TbSc$_2$In$_2$NiGe [P$\bar{6}$m2]
functional: ML-r²SCAN
unscreened plasma frequency: 2.86 eV